crystal  symmetry  system  theory  formation energy [eV]
cubic NaSr3GeS3  I-43m  neutral sulfur vacancy, sulfur-rich environment  ML-r²SCAN  5.02
La12Ni46Ir  P4132  neutral Ir vacancy, Ir-rich  ML-r²SCAN  1.51
rhombohedral sodium hafnium oxide Na2HfO3  R-3  neutral oxygen vacancy, oxygen-rich environment  ML-r2SCAN+rVV10  7.08
trigonal BaYO(BO3)  P3121  neutral oxygen vacancy, oxygen-rich environment  ML-r²SCAN  6.33
rhombohedral cadmium aluminum bismuth telluride CdAlBiTe  R3m  neutral cadmium vacancy, cadmium-rich environment  ML-r²SCAN  1.55
tetragonal Ta5WMo4 intermetallic  P4/mmm  neutral tungsten vacancy, tungsten-rich environment  ML-r²SCAN  2.98
rhombohedral copper magnesium tin sulfide Cu2MgSn3S8  R-3m  neutral sulfur vacancy, sulfur-rich environment  ML-HSE  2.18
monoclinic gadolinium manganese oxide Gd2MnO6  C2/c  neutral gadolinium vacancy, gadolinium-rich environment  ML-r²SCAN  12.38